Rough figures, taken from calculations and perturbed at random

The Al_Hf-V_O complex in monoclinic HfO2 (space group P21/c) was studied in approximate HSE06, where its binding energy for Al_Hf(-1) + v_O(+2) → Al_Hf–v_O(+1) equals 1.4 eV.